Estimates for ideal, clean interfaces

Compound & Method & Remark & Work of separation [J/m²] \\
\hline
B2 NdCd(110) deposited on rhombohedral BaTiO$_{3}$(11$\bar{2}$0) & ML-r²SCAN+rVV10 & this method failed a lab check: work of separation & 2.18 \\
R-3c Ba3W2O9(11-20) on Pna21 BeSiN2(100) & ML-r²SCAN+rVV10 & - & 1.8 \\